an ML model of a dielectric-dependent hybrid + spin-orbit coupling gives PbTiO3/LaScO3 on K0.5Ag0.5NbO3(001) (remark: this method failed a lab check) a CBO (second layer − the first layer) of 2.80 eV. ML-r²SCAN on a learned potential's paths predicts that Cd_i migration in CdSnP2 (cadmium tin phosphide) (I-42d, no. 122) (ion charge: 2, path: the easiest) has a migration energy barrier of 0.39 eV. ML-r²SCAN+rVV10 gives orthorhombic Si2N2O(100) grown on cuprite Cu2O(111) (remark: this method failed a lab check) a work per unit area to separate the interface into two free surfaces of 2.38 J/m^2. ML-r²SCAN+rVV10 gives melt-quenched amorphous Bi–Te–Se (42 at.% Bi, 47 at.% Te and 11 at.% Se) (remark: a learned potential made the glass) a tensile modulus of 23.0 GPa. ML-r2SCAN predicts that I dissolved in Ni at 850 K has a free energy of grain boundary segregation of -1.30 eV. ML-r2SCAN gives CuAl on CdTe(110) an interfacial energy per unit area (γ_int) of 1.01 J/m^2. ML-r2SCAN predicts that La8Hf7Si7Ag2Ru8 (I4mm) has a predicted energy band gap of 0.00 eV. ML-r2SCAN predicts that EuNaO2 (R-3m, no. 166) has a ΔEf of -2.59 eV atom⁻¹. ML-r2SCAN predicts that La2Ni3P4SrTa2 (P-31c, no. 163) has a bulk modulus K of 115 GPa. ML-r2SCAN predicts that melt-quenched amorphous InSnGaAlOx (In:Sn:Ga:Al = 61:20:12:7) (remark: a learned potential made the glass) has a static relative permittivity εr of 15.0. ML-HSE06 + spin-orbit coupling predicts that the InSb0.125As0.875/In0.25Al0.75As0.75Sb0.25 heterojunction, pseudomorphic on InP(001) (remark: this method failed a lab check) has a VBO (first layer − the second layer) of 0.40 eV. ML-HSE06 + spin-orbit coupling gives the Al0.3125In0.6875As/Zn0.4375Cd0.5625S0.6875Te0.3125 heterojunction, pseudomorphic on InP(001) (remark: this method failed a lab check) a CBO (second layer − the first layer) of 0.05 eV. ML-r2SCAN predicts that Al2CrS5SeSi (P21/c, no. 14) has an ε_inf of 5.16. ML-r²SCAN+rVV10 gives barium dissolved at low concentration in Ge (germanium) (R-3m, no. 166) a ΔH_sol (elemental solute reference) of 1.94 eV. an ML model of a dielectric-dependent hybrid + spin-orbit coupling predicts that the LaY0.5Al0.5O3/Ba0.5Ca0.5Zr0.25Hf0.75O3 heterojunction, pseudomorphic on Ba0.5Sr0.5TiO3(001) (remark: this method failed a lab check) has a VBO (first layer − the second layer) of 0.45 eV. ML-r2SCAN predicts that CrSi/AlGaN2(0001) has an interfacial energy per unit area (γ_int) of 1.92 J/m^2.